These calculated values have been blurred a little, so none is exact.

Approximate r2SCAN with hybrid band edges | a-Be0.8Al0.2O1.1 on GaN (remark: a learned potential made the glass) | valence band offset (VBO, hole barrier) | 1.47 eV
The approximate r2SCAN+rVV10 with HSE06 band edges prediction for the Schottky barrier Φ_p of a Fm-3m VN(100)/P-3m1 La2O3(0001) Schottky contact (remark: this method failed a lab check: a barrier's change between two metals on one substrate) is 3.0 eV.
Turning to MoN on Ga2AsSb(110) (remark: this method failed a lab check: a barrier's change between two contacts on one III–V crystal; this method failed a lab check: a barrier's change between two nitrides or other such compounds on Si or Ge), the approximate r2SCAN with HSE06 band edges Schottky barrier Φ_p amounts to 0.2 eV.
In this work, the Schottky barrier Φ_p for ScPd2Ga on top of Si(100) (remark: this method failed its lab check) at the approximate r2SCAN with HSE06 band edges level is 0.91 eV.
The value we adopt for the approximate r2SCAN+rVV10 with HSE06 band edges Schottky barrier Φ_p of P4/nmm ZrS(001) on F-43m InSb(110) (remark: this method failed a lab check: a barrier's change between two metals on one substrate) is 0.37 eV.
Approximate r2SCAN+rVV10 with HSE06 band edges predicts the Schottky barrier Φ_p for 1L WSSe (S side down)/TaS2 (remark: this method failed a lab check: a barrier's change between two contacts, against spectra) to be 0.35 eV.
Density functional theory with approximate r2SCAN with HSE06 band edges puts the Schottky barrier Φ_p for VB on top of diamond(110) (remark: this method failed its lab check) at about 0.90 eV.
Applied to monolayer ZrSe3 on Bi(01-12) (remark: the sheet didn't stay whole; this method failed a lab check: a barrier's change between two contacts, against spectra), approximate r2SCAN+rVV10 with HSE06 band edges gives the Schottky barrier Φ_p as 0.7 eV.
Within the approximate r2SCAN+rVV10 with HSE06 band edges approximation, the Schottky barrier Φ_p for a Fm-3m Au(110)/R-3m KErS2(10-14) Schottky contact (remark: this method failed a lab check: a barrier's change between two metals on one substrate; 4f levels left out) takes the value about 2.0 eV.
Question: For LaIr2 on top of SiGe(110) (remark: this method failed its lab check), what is the Schottky barrier Φ_p in approximate r2SCAN with HSE06 band edges? Answer: about -0.05 eV.
